Estimates from a network trained on simulations for known or invented materials

When the interface between Sb₃Ru and a-Al₂O₃ is calculated with ML-r²SCAN (remark: a learned potential made the glass), the unrelaxed Wad is 0.16 J/m².

We ran ML-r²SCAN on the interface between AlW and a-Al₂O₃ (remark: a learned potential made the glass) and found that its unrelaxed Wad is 1.71 J/m².

When the interface between BaSb and a-ZrO₂, with 7 interfacial O atoms per nm² is calculated with ML-r²SCAN (remark: a learned potential made the glass), the unrelaxed Wad is 2.87 J/m².

When the interface between Al₃Cd and a-SiO₂ is calculated with ML-r²SCAN (remark: a learned potential made the glass), the unrelaxed Wad is 0.56 J/m².